Estimates for ideal, clean interfaces

| Formula | Theory | Remark | Work of separation [J/m²] |
|---|---|---|---|
| Nb3Au(100) covered by Ti2AlC(0001) | ML-predicted r2SCAN+rVV10 | - | 4.45 |
| Sr2GeSe4(010) covered by Ba2ZnBi2(010) | ML-predicted r2SCAN+rVV10 | - | 0.61 |
| BaHfN2(001) covered by Ti2C(100) | ML-predicted r2SCAN+rVV10 | this method failed a lab check: work of separation | 1.55 |
| ThSe(100) covered by Ni3S2(01-12) | ML-predicted r2SCAN+rVV10 | - | 2.42 |
| Pm-3m Ba3SnO(111) on Fm-3m Co2FeAl(111) | ML-predicted r2SCAN+rVV10 | - | 2.54 |
| RbLaO2(0001) covered by Bi4Se3(0001) | ML-predicted r2SCAN+rVV10 | this method failed a lab check: work of separation | 0.33 |
| LaMg(100) covered by VN(100) | ML-predicted r2SCAN+rVV10 | - | 1.99 |
| TlBr(110) covered by LaGaO3(100) | ML-predicted r2SCAN+rVV10 | - | 0.7 |
| HfB2(11-20) covered by Zr2Si(101) | ML-predicted r2SCAN+rVV10 | - | 3.74 |
| ReB2(11−20) covered by Pd(001) | ML-predicted r2SCAN+rVV10 | this method has passed no lab check, and failed one on pairs that react | 4.65 |
| CeO2(111) covered by Hf3AlN(021) | ML-predicted r2SCAN+rVV10 | this method failed a lab check: work of separation | 3.06 |
| NdZn(100) covered by ZrMo2(100) | ML-predicted r2SCAN+rVV10 | - | 3.76 |